Rough figures, taken from calculations and perturbed at random

| formula | case | theory | remark | ε(+1/0) measured down from the conduction band edge [eV] |
|---|---|---|---|---|
| low quartz (SiO2) | nearest-neighbour pair of the As_Si substitutional defect and the Si monovacancy | approximate HSE06 | As_Si–v_Si(+1) may not be converged | 5.39 |